ML-r2SCAN+rVV10 predicts that monolayer MoSi2N4 on VTe2 has an unrelaxed interfacial cleavage energy of 0.29 J/m2.

ML-r2SCAN+rVV10 predicts that monolayer PtTe2 on Pt(111) has an unrelaxed interfacial cleavage energy of 1.79 J/m2.

ML-r2SCAN+rVV10 predicts that monolayer ZrSe3 on Zr(0001) has an unrelaxed interfacial cleavage energy of 4.64 J/m2.

ML-r2SCAN+rVV10 predicts that h-BN monolayer/Mo (110) has an unrelaxed interfacial cleavage energy of 1.35 J/m2.

ML-r2SCAN+rVV10 predicts that monolayer PtTe2 on AuAl2(111) has an unrelaxed interfacial cleavage energy of 0.92 J/m2.

ML-r2SCAN+rVV10 gives monolayer h-BN on TaS2 an unrelaxed interfacial cleavage energy of 0.28 J/m2.

ML-r2SCAN+rVV10 predicts that WSSe monolayer (Se side down)/In (101) has an unrelaxed interfacial cleavage energy of 0.40 J/m2.

ML-r2SCAN+rVV10 predicts that monolayer BiOCl on Zr(0001) has an unrelaxed interfacial cleavage energy of 4.88 J/m2.

ML-r2SCAN+rVV10 predicts that monolayer Bi2Se3 on Sb(0001) has an unrelaxed interfacial cleavage energy of 0.29 J/m2.

ML-r2SCAN+rVV10 predicts that monolayer BiOCl on Pb(100) has an unrelaxed interfacial cleavage energy of 0.25 J/m2.

ML-r2SCAN+rVV10 gives monolayer MoTe2 on Td-WTe2 an unrelaxed interfacial cleavage energy of 0.29 J/m2.

ML-r2SCAN+rVV10 gives PdS2 monolayer/Ti3C2Cl2 an unrelaxed interfacial cleavage energy of 0.25 J/m2.

ML-r2SCAN+rVV10 predicts that h-BN monolayer/Ag (111) has an unrelaxed interfacial cleavage energy of 0.41 J/m2.

ML-r2SCAN+rVV10 predicts that monolayer HfSe2 on TiN(100) has an unrelaxed interfacial cleavage energy of 0.90 J/m2.

ML-r2SCAN+rVV10 predicts that monolayer SnS2 on Cu(100) has an unrelaxed interfacial cleavage energy of 3.89 J/m2.

ML-r2SCAN+rVV10 gives monolayer ZrNCl on VSe2 an unrelaxed interfacial cleavage energy of 0.24 J/m2.

ML-r2SCAN+rVV10 gives α-In2Se3 monolayer (octahedral In down)/Cu (100) an unrelaxed interfacial cleavage energy of 1.58 J/m2.

ML-r2SCAN+rVV10 gives MoTe2 monolayer/Ti (10-11) an unrelaxed interfacial cleavage energy of 1.78 J/m2.

ML-r2SCAN+rVV10 gives monolayer HfS2 on PdBi2 an unrelaxed interfacial cleavage energy of 0.41 J/m2.

ML-r2SCAN+rVV10 predicts that monolayer GaTe on VN(100) has an unrelaxed interfacial cleavage energy of 0.40 J/m2.

ML-r2SCAN+rVV10 predicts that monolayer SnSe on PtTe has an unrelaxed interfacial cleavage energy of 0.42 J/m2.

ML-r2SCAN+rVV10 gives monolayer SnO on Cu(100) an unrelaxed interfacial cleavage energy of 1.24 J/m2.

ML-r2SCAN+rVV10 predicts that PtTe2 monolayer/Zr (10-10) has an unrelaxed interfacial cleavage energy of 3.16 J/m2.

ML-r2SCAN+rVV10 predicts that SnO monolayer/Rh (111) has an unrelaxed interfacial cleavage energy of 2.33 J/m2.